Machine-learning estimates for known or invented materials (not first-principles results).

NbS2/monolayer SnO junction; ML-r2SCAN+rVV10; unrelaxed work of separation 0.3 J/m²
VN(100)/monolayer MoS2 junction; ML-r2SCAN+rVV10; unrelaxed work of separation 0.7 J/m²
TiC(100)/monolayer antimonene junction; ML-r2SCAN+rVV10; unrelaxed work of separation 0.6 J/m²
monolayer h-BN on Tl(0001); ML-r2SCAN+rVV10; unrelaxed work of separation 0.3 J/m²